Estimates for ideal, clean interfaces

Pm-3m ThRh3(110) on P4mm BaTiO3(100) by ML-r2SCAN+rVV10 (remark: this method failed a lab check: work of separation) -> work of interfacial separation 2.5 J/m2
orthorhombic GeS(100)/hexagonal LaSeF(10-12) by ML-r2SCAN+rVV10 -> work of interfacial separation 0.7 J/m2
Au(001) on TaB(111) (CrB structure) by ML-r2SCAN+rVV10 (remark: this method has passed no lab check, and failed one on pairs that react) -> work of separation (WoS) 3.3 J/m2
rhombohedral Th3N4(01-15)/cubic Ge(111) by ML-r2SCAN+rVV10 -> work of interfacial separation 1.8 J/m2
trirutile ZnSb2O6(100)/cubic SnTe(100) by ML-r2SCAN+rVV10 -> work of interfacial separation 0.9 J/m2
Rh(111)/HfGeO4(001) (scheelite structure) interface by ML-r2SCAN+rVV10 (remark: this method failed a lab check: a work of adhesion's change between two substrates) -> work of separation (WoS) 1.3 J/m2
P-6m2 WC(10-10) on F-43m CuI(100) by ML-r2SCAN+rVV10 (remark: this method failed a lab check: work of separation) -> work of interfacial separation 1.1 J/m2
cubic ScAl3(110)/cubic BaMoO3(100) by ML-r2SCAN+rVV10 -> work of interfacial separation 2.5 J/m2
orthorhombic Ru2Si(001)/cubic Si(110) by ML-r2SCAN+rVV10 (remark: this method failed a lab check: work of separation) -> work of interfacial separation 4.6 J/m2
tetragonal YSi2(103)/tetragonal Ta2Se(001) by ML-r2SCAN+rVV10 -> work of interfacial separation 0.5 J/m2
cubic K2PdCl6(110)/cubic AlAs(110) by ML-r2SCAN+rVV10 -> work of interfacial separation 0.8 J/m2
orthorhombic VB(001)/H-phase Ti2AlN(0001) by ML-r2SCAN+rVV10 -> work of interfacial separation 5.1 J/m2